Learned estimates of DFT results for materials that may not exist

Compound & Space group & Theory & Formation energy per atom [eV/atom] \\
\hline
orthorhombic Y4AlGe3 & Pmm2 & ML-r²SCAN & -0.89 \\